Task: estimate the ML-r²SCAN+rVV10 result for LiY<sub>2</sub>CuSe<sub>4</sub> (#10).
Answer: estimated band gap 1.23 eV

Q: What does ML-r²SCAN give for PdPtMgCo (#216)?
A: The estimated band gap is 0.00 eV.